Estimates for ideal, clean interfaces

crystal  functional  remark  work of separation [J/m²]
P-31m Ta2N(10-10) on P-3m1 SnS2(0001)  estimated r2SCAN+rVV10  this method failed a lab check: work of separation  2.53
Xe (100) [Fm-3m] with a TiW (100) [Fd-3m] [bcc (100)] overlayer  estimated r2SCAN+rVV10  this method failed a lab check: work of separation  0.27
Fd-3m PrPt2(110) on Pnma Ru2Si(010)  estimated r2SCAN+rVV10  -  3.71
Ba2ZnN2 (001) [I4/mmm] with a Ni3P (110) [I-4] overlayer  estimated r2SCAN+rVV10  this method failed a lab check: work of separation  1.17